Properties predicted by machine learning for known or invented materials (not calculations)

[ML-r2SCAN with HSE06 band edges] Na5Nd4Si4O16F in No. 82, Ag-for-Nd substitution (remark: further charges may be stable; 4f levels left out): transition level above valence band (+1/0) = 1.13 eV
[ML-r2SCAN+rVV10 with HSE06 band edges] Sr3P14 in No. 14, O-for-P substitution (remark: further charges may be stable): transition level above valence band (+1/0) = 1.53 eV
[ML-HSE06] Cd2(SeO4)(OH)2 in No. 15, Al-for-Cd substitution (remark: further charges may be stable): transition level above valence band (+1/0) = 3.86 eV
[ML-DD-RSH-CAM] Mg2InPN4 in No. 31, Sn-for-In substitution (remark: further charges may be stable): transition level above valence band (+1/0) = 3.55 eV
[ML-HSE06] Ba3MgH3Cl3O4 in No. 8, missing Cl atom (remark: further charges may be stable): transition level above valence band (+1/0) = 4.89 eV
[ML-r2SCAN with HSE06 band edges] MgB9N in No. 166, Si-for-N substitution (remark: further charges may be stable): transition level above valence band (+1/0) = 1.13 eV
[ML-r2SCAN with HSE06 band edges] BaY4Si5O17 in No. 11, Zr-for-Y substitution (remark: further charges may be stable): transition level above valence band (+1/0) = 5.37 eV
[ML-HSE06] SrCdB2O5 in No. 15, Fe-for-B substitution (remark: further charges may be stable): transition level above valence band (+1/0) = 0.73 eV
[ML-r2SCAN with HSE06 band edges] Cu2ZnSnS4 in I-4, Si on Zn's site (remark: further charges may be stable): transition level above valence band (+1/0) = 0.98 eV
[ML-HSE06] InAlAs2 in No. 122, vanadium-for-In substitution (remark: further charges may be stable): transition level above valence band (+1/0) = 0.01 eV
[ML-r2SCAN with HSE06 band edges] Rb2PdF6 in No. 225, H in an interstitial position (remark: further charges may be stable): transition level above valence band (+1/0) = 2.32 eV
[ML-HSE06] Ag2Pt4O9 in No. 12, H in an interstitial position (remark: further charges may be stable): transition level above valence band (+1/0) = 1.49 eV